Machine-learning estimates, not calculations

* bixbyite In2O3 (Ia-3), F on O's site next to P on In's site: ML-HSE06 binding energy, neutral complex from neutral partners 0.63 eV
* TiO2 (P42/mnm), Ca_Ti-V_Ti pair, q = -6, rutile: estimated HSE06 migration barrier 1.86 eV